These calculated values have been blurred a little, so none is exact

approximate HSE06 predicts that Fe on Al's site in α-Al2O3 has a 0/-1 level relative to the VBM of 4.02 eV.

approximate r2SCAN predicts that Ga_i^+1 in Si (diamond-cubic) has a migration barrier (in all three dimensions) of 1.4 eV.

approximate HSE06 predicts that Ta occupying one Hf site in the first coordination shell of the Si_Hf substitutional defect in ferroelectric orthorhombic HfO2 has a transition level below conduction band (-1/-2) of 0.73 eV.

approximate HSE06 gives C on N's site next to C on N's site in wurtzite AlN (space group P63mc) a binding energy (positive if they attract) (between neutral defects) of 0.42 eV.

approximate HSE06 predicts that B on Si's site next to Ga on Si's site in alpha-quartz SiO2 (space group P3221) has a complex binding energy for total charge -2 of -1.05 eV.

approximate HSE06 gives La migration by the vacancy mechanism in GaN (space group P63mc) (wurtzite, on Ga's site, paired with a vacancy of Ga, charge -3) an energy barrier for diffusion (excluding formation) (within the (0 0 1) plane) of 2.53 eV.

approximate HSE06 predicts that substitutional Ta on the Zr sublattice paired with interstitial H in monoclinic ZrO2 has a CBM-referenced depth of ε(0/-1) of 0.71 eV.

approximate HSE06 gives the Hf_In-F_i pair in bixbyite In2O3 (space group Ia-3) (remark: Hf_In–F_i can rearrange into a lower defect; F_i(+1) can rearrange into a lower defect; F_i can rearrange into a lower defect) a binding energy (positive if they attract) (Fermi level at the host's own trapped hole's level) of 0.42 eV.

approximate HSE06 predicts that the nearest-neighbour pair of substitutional F on the O site and In on the Sn sublattice in rutile SnO2 (space group P42/mnm) has an association energy for F_O(+1) + In_Sn(0) → F_O–In_Sn(+1) of 0.23 eV.

approximate HSE06 predicts that the Mg_Si-P_C pair in 4H-SiC (space group P63mc) has a binding energy for Mg_Si(-2) + P_C(+1) → Mg_Si–P_C(-1) of 1.06 eV.

approximate HSE06 predicts that a vacant O site adjacent to the Hf-on-La substitution in hexagonal La2O3 has a fixed-charge binding energy (q = +2) of -0.01 eV.

approximate HSE06 predicts that the Ag interstitial in the +1 charge state in BN (hexagonal) has an activation energy for migration (within the (0 0 1) plane) of 0.12 eV.

approximate HSE06 gives a vacant fluorine site in CaF2 (space group Fm-3m) a CBM-referenced depth of ε(+1/0) of 1.82 eV.

approximate HSE06 gives one N atom in place of a host O atom and the Si-on-Hf substitution on neighbouring sites in HfZrO4 (space group Pc) (an ordered alloy) (remark: N_O–Si_Hf(+4) has rearranged away from the named sites) a binding energy (positive if they attract) (N_O(+4) + Si_Hf(0) → N_O–Si_Hf(+4)) of 2.93 eV.